Machine-learning estimates, not calculations

surrogate HSE06 run on monoclinic zirconium oxide, Co–Hf complex (Co_i–Hf_Zr) finished: pair binding energy for EF at midgap (energy released on pairing) = 0.01 eV
ML-predicted HSE06 run on HfO2 (space group Pca21), Si on O's site next to interstitial F (remark: shallow levels aren't counted) finished: (5+/3+) transition level above the valence band = 2.37 eV
surrogate HSE06 run on 4H-carborundum (space group P63mc, hexagonal), Cr–Ag complex (Cr_i–Ag_Si) finished: pair binding energy for neutral pair from neutral constituents (energy released on pairing) = 4.01 eV
ML-predicted HSE06 run on gallium(III) nitride (GaN), C–Fe complex (C_i–Fe_Ga) finished: pair binding energy for neutral pair from neutral constituents (energy released on pairing) = 0.96 eV